| Formula | Space group | System | Method | Remark | Result |
|---|---|---|---|---|---|
| CdPb2SrO6 | R3, No. 146 | - | ML-r2SCAN meta-GGA | - | electronic permittivity by r2SCAN 5.52 |
| CeBe13 | Fm-3c | - | ML-DFT-LDA | - | bulk modulus 118 GPa |
| TiB2 on GaAs(001) | - | - | ML-r2SCAN meta-GGA | - | interface energy 2.24 J/m² |
| calcium | Im-3m, No. 229 | dilute limit of Ga doping | ML-r2SCAN meta-GGA | - | heat of solution from its element -0.30 eV |
| Ga3Co electrode on HfO2, with 2 interfacial O atoms per nm² | - | - | ML-r2SCAN meta-GGA | a learned potential made the glass; this method failed a lab check | effective work function 4.21 eV |
| Ni10Zn2Y3C10 | Immm, No. 71 | - | ML-r2SCAN meta-GGA | - | resistivity at 300 K 75 μΩ cm |
| Cd2Cu2K | I4/mmm, No. 139 | (211) facet | ML-r²SCAN+rVV10 | - | work function 3.08 eV |
| Al(100) (Fm-3m) contact on NdB3O6(10-1) (C2/c) | - | - | ML-r²SCAN+rVV10 with HSE06 band edges | this method failed a lab check; 4f levels left out | electron barrier 3.33 eV |
| R-3m RbTbSe2(0001) on Fm-3m PbPo(100) | - | - | ML-r²SCAN+rVV10 | this method failed a lab check | work of separation 0.25 J/m² |
| Li2YON | P3m1 | Li and Y on each other's sites, charge: 0 | ML-r2SCAN meta-GGA | - | energy to exchange two nearby atoms 2.07 eV |
| AlMn6P2C3 | R3m, No. 160 | (10-110) facet | ML-r2SCAN meta-GGA | - | work function 4.49 eV |
| silver thioarsenate | Pmn2_1, No. 31 | arsenic–sulfur anti-site defect pair, charge: 0 | ML-r2SCAN meta-GGA | - | energy to exchange two nearby atoms 2.57 eV |